Estimates from a network trained on simulations for possibly hypothetical materials (not first-principles results):

formula & space group & system & functional & result \\
\hline
Sc3SbSe3 & Pbca & (010) surface & ML-RPBE & adsorption energy of H by RPBE 0.55 eV \\
MnGa$_{12}$PdRu$_{11}$(11$\bar{2}$0) surface & P3m1, no. 156 & - & ML-BEEF-vdW, on RPBE's structures & adsorption energy of H by BEEF-vdW -0.40 eV \\